monoclinic In5GaS6 in P21/m, no. 11, (10-1) face
functional: ML-r2SCAN+rVV10
surface energy γ: 0.42 J/m2

film of AuLa on HfSiO4
functional: ML-DFT-r2SCAN
remark: a learned potential made the glass; this method failed a lab check
effective work function: 3.76 eV

cubic Fe4N3 in P-43m, no. 215
functional: ML-DFT-r2SCAN
ΔEf: 0.00 eV atom⁻¹

tetragonal BaPr2PdO5 in P4/mbm, no. 127
functional: ML-DFT-HSE06
ion-clamped dielectric constant: 4.75

cubic BaCa16Gd15Cd6F4 in Pm-3, no. 200
functional: ML-r2SCAN+rVV10
plasma energy: 1.39 eV

SrHfO3–YScO3 heterointerface (substrate: AgNbO3(001))
functional: an ML model of a dielectric-dependent hybrid with spin–orbit coupling
remark: this method failed a lab check
CBO (YScO3 − SrHfO3): 0.93 eV

CaGd2Te4 in I-42d, Ca and Gd on each other's sites, charge: 0
functional: ML-r2SCAN+rVV10
total energy change on exchanging the positions of two nearby atoms: 0.40 eV

triclinic Y16Mo15O48Se in P-1, no. 2, at T = 300 K
functional: ML-r2SCAN+U
isotopically pure lattice thermal conductivity: 4.3 W/m-K